Estimates, from a fitted model

Each compound, then its ML-estimated volume per atom [Å³]
Li$_2$MoIO$_4$F$_3$, 13.2
Tl-Au-Ni compound Tl$_2$AuNi, 20
LiHg$_2$IO$_2$ (P6$_2$22, no. 180), 20
Co$_2$Te$_{0.45}$O$_{2.55}$, 11.2
Rb$_2$Na$_{0.9}$K$_{0.1}$VF$_6$, 15.4
TlPH$_{10}$C$_4$Te$_2$I$_{0.06}$F$_{5.94}$ (P2$_1$/c, no. 14), 13.5
SrAs$_4$Cu$_6$, 16.6
CsZn5SiAs5, 23
DyRe$_3$O$_{12}$ (dysprosium rhenium oxide), 16.3
MnH12S2O12, 9.4
CoH$_6$BrO$_4$, 10.2
La2O2(PdN2), 14.8
K$_2$BaMgGeTe$_5$, 35
Ba2Mg(SH)6, 19.5
H$_9$PbC$_5$SIO$_2$, 12.9
Sr$_3$Cd$_2$As$_6$ (strontium cadmium arsenide), 26